Estimates from a network trained on simulations (not first-principles results):

With ML-HSE06, we obtain for glassy 69.5Ga2O3–30.5TiO2 (mol%) (remark: a learned potential made the glass) a predicted band gap including tail states of 4.27 eV.

Calculations on VGa2FeRuRh2 (R3m) with ML-r2SCAN yield a modulus of rigidity (G) of 91 GPa.

Calculations on AlNi3IrPa (P-6m2) with ML-r2SCAN yield a predicted band-gap energy of 0.00 eV.

With ML-r2SCAN+rVV10 with HSE06 band edges, we obtain for monolayer GaS in contact with PdTe2 (remark: this method failed a lab check) a φBn of 1.12 eV.

With ML-r2SCAN, we obtain for the (011) face of IrNiCrV (Pmmm) a meta-GGA (r2SCAN) adsorption energy for *H of -0.82 eV.

Calculations on the (01-18) face of MgCa3O4 (R-3m) with ML-r2SCAN yield an E_vac − E_VBM of 4.29 eV.

Calculations on Ta2O5(100) with a BaSnF6(11-20) overlayer with ML-r2SCAN+rVV10 (remark: this method failed a lab check) yield an interfacial work of separation of 0.75 J m-2.

Calculations on the (112) face of PdNbZrHf (P4mm) with ML-r2SCAN yield a surface energy γ of 1.96 J m-2.

With ML-r2SCAN+rVV10 with HSE06 band edges, we obtain for Bi(0001) on Cu2O(111) a φBn of 0.93 eV.

With ML-r2SCAN, we obtain for IrZr3 (Pm-3n) an αV/3 at room temperature of 7.8 ppm/°C.

Calculations on Nb3Pd (Pm-3n) with ML-PBEsol + spin-orbit coupling yield an intrinsic resistivity at 300 K of 134 micro-ohm cm.

Calculations on Al alloyed with Sn (T = 900 K) with ML-r2SCAN yield a segregation free energy at grain boundaries (ΔF_seg) of -0.64 eV.

With ML-r2SCAN with hybrid band edges, we obtain for amorphous Pr2O3 deposited on GaN (remark: a learned potential made the glass; this method failed a lab check; 4f levels left out) a conduction-band offset ΔEc (Pr2O3 minus GaN) of 1.36 eV.

With ML-r2SCAN+rVV10, we obtain for ZrAg2CaCl8 (P212121) a valence-band hole effective mass of 4.9 m_e.

Calculations on a Cd_Sb center in CdCsSb (P4/nmm) (growth conditions most conducive to defect formation) with ML-r2SCAN+rVV10 with HSE06 band edges (remark: further charges may be stable) yield an E_form (EF at midgap) of 1.16 eV.

With ML-r2SCAN+rVV10 with HSE06 band edges, we obtain for Fm-3m Ni(111) on P63/m Ba4Ta2O9(0001) (remark: this method failed a lab check) a φBn of 4.73 eV.

With ML-r2SCAN, we obtain for a V_Rh^{×} center in Rh7La2 (P63/mmc) (rhodium chemical potential at its upper limit) an E_form of 0.77 eV.

Calculations on the (101) face of CaTeS3 (Pnma) (from the bulk band edges) with ML-r2SCAN+rVV10 yield an E_vac − E_VBM of 5.56 eV.

With ML-r2SCAN, we obtain for half-Heusler SnCuMg (remark: without LO-TO splitting) a top zone-centre optical mode of 224 1/cm.

Calculations on Pd8ZnSc3 (R3m) with ML-r2SCAN yield a modulus of rigidity (G) of 46.2 GPa.

With ML-r2SCAN+rVV10, we obtain for VAl2Mg3Li3Se7S2 (P21/c) a bulk modulus K of 47.9 GPa.

With ML-r2SCAN, we obtain for PdGe on GaP(110) a γ_int of 0.94 J m-2.

Calculations on R-3m RbSmSe2(10-14) on C2/c YNbS4(010) with ML-r2SCAN+rVV10 (remark: this method failed a lab check) yield an interfacial work of separation of 0.45 J m-2.

With ML-r2SCAN with HSE06's shift, we obtain for glassy Si0.7Al0.3O1.637N0.142 (remark: a learned potential made the glass; this method failed a lab check) a predicted Tauc bandgap Eg of 6.27 eV.

With ML-r2SCAN, we obtain for the (0001) face of AgNbHfLaO7 (R-3m) a workfunction of 6.05 eV.

With ML-r2SCAN, we obtain for NaGeBO4 (I-4) a bulk modulus K of 88 GPa.

With ML-HSE06 + spin-orbit coupling, we obtain for In0.5Ga0.5As0.5625P0.4375/Ga0.5In0.5As, strained to InP (001) (remark: this method failed a lab check) a conduction-band offset (In0.5Ga0.5As minus In0.5Ga0.5As0.5625P0.4375) of -0.21 eV.

With ML-r2SCAN+rVV10, we obtain for bilayer MnS2 (remark: this method failed a lab check) a work of adhesion of 0.301 J m-2.

Calculations on Bi2NbLiCs3Cl14 (R3m) with ML-r2SCAN+rVV10 yield a valence-band hole effective mass of 15.5 m_e.

Calculations on CdO2 (Immm) with ML-r2SCAN yield a static dielectric constant of 9.1.

With ML-r2SCAN+rVV10, we obtain for LaCuOSe(100) with a Sc5Si3(10-11) overlayer, coincidence cell 4 (remark: this method failed a lab check) an interfacial work of separation of 1.77 J m-2.

With ML-r2SCAN with HSE06 band edges, we obtain for Zn vacancy in ZnOs2O6 (P42/mnm) (in the growth that favours it most) (remark: further charges may be stable) an E_form (EF at midgap) of 2.04 eV.